# Predictions of a model fitted to DFT for real and hypothetical materials (not first-principles results)

Calculations on In0.3125Ga0.6875As/In0.6875Al0.125Ga0.1875As0.6875Sb0.3125 on InP(110) with ML-HSE06+SOC (remark: this method failed a lab check) yield a hole barrier from In₀.₃₁₂₅Ga₀.₆₈₇₅As into In₀.₆₈₇₅Al₀.₁₂₅Ga₀.₁₈₇₅As₀.₆₈₇₅Sb₀.₃₁₂₅ of -0.39 eV.

Calculations on the Cd₀.₃₁₂₅Zn₀.₆₈₇₅Se–Al₀.₇₅In₀.₂₅As heterointerface, strained to Zn₀.₇₅Cd₀.₂₅Se (001) with ML-HSE06+SOC (remark: this method failed a lab check) yield a hole barrier from Zn₀.₆₈₇₅Cd₀.₃₁₂₅Se into In₀.₂₅Al₀.₇₅As of -0.53 eV.

With ML-HSE06+SOC, we obtain for Ge/Si0.53125Ge0.46875 on Si0.375Ge0.625(001) (remark: this method failed a lab check) a hole barrier from Ge into Si₀.₅₃₁₂₅Ge₀.₄₆₈₇₅ of 0.50 eV.

Calculations on the Al₀.₃₁₂₅In₀.₆₈₇₅P–Ga₀.₆₈₇₅In₀.₃₁₂₅Sb heterointerface, strained to GaAs (001) with ML-HSE06+SOC (remark: this method failed a lab check) yield a hole barrier from In₀.₆₈₇₅Al₀.₃₁₂₅P into In₀.₃₁₂₅Ga₀.₆₈₇₅Sb of -1.76 eV.